Estimates, from a fitted model

For each compound: ML-estimated bulk modulus [GPa]; ML-estimated thermal conductivity [W/(m K)]; ML-estimated Debye temperature [K]
LaMgO3 140, 6.9, 489
MgTeAs2S3 24.7, 1.04, 219
SrAl2Se2O8 49.4, 1.86, 360
KC3 26.6, 12.8, 282
KTmCdSe3 29.9, 1.15, 185
Cd(CSb)2 40.1, 5.4, 215
V2Ru3 258, 15.6, 415
LuIn10Si2 54, 21.2, 159
SmLiO2 106, 2.80, 413
LiZnF3 79, 3.65, 464
CoB4 242, 33.8, 879
Rb2CoO2 [I4/mmm] 32.3, 1.56, 203
Fe1.95Cr1.05O4 163, 7.0, 520
GaMgCu2 93, 97, 320
CrOF 126, 8.3, 559
ZrTi2 [Fd-3m] 99, 15.0, 287
DyV2S4 95, 2.57, 357
MnCuO3 128, 4.83, 469
Ni2Mo3S0.8N0.2 272, 4.47, 438
AuPSr 72, 2.52, 260
CsMgF4 31.2, 1.77, 261
VN0.92O0.08 269, 18.1, 721
Y2Fe3Co4Pt9 178, 18.2, 280
TaCoO4 199, 5.3, 496
P4H4Br0.02NCl0.98O6 18.1, 1.92, 292
LiCl3 [Pnma] 12.6, 1.24, 219
Pr2Os2O7 177, 3.45, 428
Ti3AlRh [Pm-3m] 136, 9.8, 404
KHo2CaO6 102, 2.11, 388
Zr0.11Sc0.89F3.4 68, 6.2, 464
Na18H8O17Pb2 38.0, 2.31, 355
K2FeH2Br5O 14.7, 0.91, 157